{"compound": "ErH₂/SiGe(001)", "method": "ML-r²SCAN with HSE06 band edges", "remark": "this method failed a lab check; 4f levels left out", "electron Schottky barrier [eV]": 0.33}
{"compound": "La₃In/AlGaN₂(0001)", "method": "ML-r²SCAN with HSE06 band edges", "remark": "this method failed a lab check", "electron Schottky barrier [eV]": 0.89}
{"compound": "MoNi3 on diamond(001)", "method": "ML-r²SCAN with HSE06 band edges", "remark": "this method failed a lab check", "electron Schottky barrier [eV]": 4.36}
{"compound": "LaGa₂/F-terminated diamond(001)", "method": "ML-r²SCAN with HSE06 band edges", "remark": "this method failed a lab check", "electron Schottky barrier [eV]": 0.37}
{"compound": "YIr₂/BeTe(001)", "method": "ML-r²SCAN with HSE06 band edges", "remark": "this method failed a lab check", "electron Schottky barrier [eV]": 1.56}
{"compound": "Pt₃Te₄/O-terminated diamond(001)", "method": "ML-r²SCAN with HSE06 band edges", "remark": "this method failed a lab check", "electron Schottky barrier [eV]": 2.47}
{"compound": "Ag/4H-SiC(0001)", "method": "ML-r²SCAN with HSE06 band edges", "remark": "this method failed a lab check", "electron Schottky barrier [eV]": 1.54}
{"compound": "YZn₃/Si(110)", "method": "ML-r²SCAN with HSE06 band edges", "remark": "this method failed a lab check", "electron Schottky barrier [eV]": 0.38}
{"compound": "YSe/6H-SiC(000-1)", "method": "ML-r²SCAN with HSE06 band edges", "remark": "this method failed a lab check", "electron Schottky barrier [eV]": 2.64}
{"compound": "TaS₂/c-BN(001)", "method": "ML-r²SCAN with HSE06 band edges", "remark": "this method failed a lab check", "electron Schottky barrier [eV]": 3.45}
{"compound": "TaSn₂/N-terminated diamond(110)", "method": "ML-r²SCAN with HSE06 band edges", "remark": "this method failed a lab check", "electron Schottky barrier [eV]": 2.49}
{"compound": "Co₂P/AlSb(001)", "method": "ML-r²SCAN with HSE06 band edges", "remark": "this method failed a lab check", "electron Schottky barrier [eV]": 1.03}